1. amorphous Sn66Zn29Zr5 oxide: ML-DFT (r2SCAN) (remark: a learned potential made the glass) static dielectric constant 15.0
2. amorphous Si61Al20Te19 oxide: ML-DFT (r2SCAN) (remark: a learned potential made the glass) static dielectric constant 5.86
3. a-Hf0.66Lu0.22Zr0.12O1.89: ML-DFT (r2SCAN) (remark: a learned potential made the glass) static dielectric constant 18.7
4. a-SiTaOxNy (Si:Ta = 64:36, O:N = 64:36): ML-DFT (r2SCAN) (remark: a learned potential made the glass) static dielectric constant 9.9
5. a-Zn0.56Si0.22Sn0.12Ga0.1O1.39: ML-DFT (r2SCAN) (remark: a learned potential made the glass) static dielectric constant 10.7
6. a-Mg0.72Se0.08S0.2: ML-DFT (r2SCAN) (remark: a learned potential made the glass) static dielectric constant 12.1
7. amorphous Ta75Zn16Fe9 oxide: ML-DFT (r2SCAN) (remark: a learned potential made the glass) static dielectric constant 18.4
8. a-HfYAlOxNy (Hf:Y:Al = 80:14:6, O:N = 32:68): ML-DFT (r2SCAN) (remark: a learned potential made the glass) static dielectric constant 24.2